Machine-learning estimates, not calculations

Within estimated r2SCAN+rVV10, Ir₃Ge₇(110) (Im3̄m) deposited on CdSe(112̄0) (P6₃mc) (remark: this method failed a lab check: work of separation) is found to have a work of interfacial separation of 0.94 J m-2. Pm-3n Nb3Sn(110) on P6/mmm TaB2(10-11) was studied in estimated r2SCAN+rVV10, where its work of interfacial separation equals 4.35 J m-2. Bi₂Se₃(0001) (R3̄m) deposited on RbDyS₂(0001) (R3̄m) was studied in estimated r2SCAN+rVV10, where its work of interfacial separation equals 0.28 J m-2. Within estimated r2SCAN+rVV10, ThRh₃(111) (Pm3̄m) deposited on ZnWO₄(110) (P2/c) (remark: this method failed a lab check: work of separation) is found to have a work of interfacial separation of 1.93 J m-2. R-3c LaAlO3(10-14) on F-43m SiC(110) was studied in estimated r2SCAN+rVV10, where its work of interfacial separation equals 3.27 J m-2. Within estimated r2SCAN+rVV10, Ti₂C(111) (Fd3̄m) deposited on TiH₂(101) (I4/mmm) is found to have a work of interfacial separation of 3.93 J m-2. NiSb₂(010) (Pnnm) deposited on ScB₂(112̄0) (P6/mmm) was studied in estimated r2SCAN+rVV10, where its work of interfacial separation equals 2.05 J m-2. PdCoO₂(011̄5) (R3̄m) deposited on LiF(100) (Fm3̄m) was studied in estimated r2SCAN+rVV10 (remark: this method failed a lab check: work of separation), where its work of interfacial separation equals 0.72 J m-2. Within estimated r2SCAN+rVV10, Na₃P(0001) (P6₃/mmc) deposited on ZrO₂(001) (P4₂/nmc) is found to have a work of interfacial separation of 0.73 J m-2. Within estimated r2SCAN+rVV10, InTe(111) (Fm3̄m) deposited on Hf₅Te₄(110) (I4/m) is found to have a work of interfacial separation of 0.75 J m-2. Within estimated r2SCAN+rVV10, MoSi₂(001) (I4/mmm) deposited on NbGa₃(001) (I4/mmm) is found to have a work of interfacial separation of 3.07 J m-2. Fd-3m HfW2(110) on P-4m2 Si3Ge(112) [diamond structure (110)] was studied in estimated r2SCAN+rVV10 (remark: this method failed a lab check: work of separation), where its work of interfacial separation equals 4.91 J m-2. Within estimated r2SCAN+rVV10, Cu(100) (Fm3̄m) deposited on CaMoO₄(101) (I4₁/a) (remark: this method failed a lab check: work of separation) is found to have a work of interfacial separation of 0.81 J m-2. the WB(110)–AgMg(110) interface was studied in estimated r2SCAN+rVV10 (remark: this method has passed no lab check, and failed one on pairs that react), where its work of separation (WoS) equals 2.45 J m-2. Within estimated r2SCAN+rVV10, Cmc21 Mg2PN3(100) on Cmc21 Y3GaO6(110) is found to have a work of interfacial separation of 1.44 J m-2. Within estimated r2SCAN+rVV10, Co(100) (Fm3̄m) deposited on Ti₅Si₃(101̄0) (P6₃/mcm) is found to have a work of interfacial separation of 5.24 J m-2.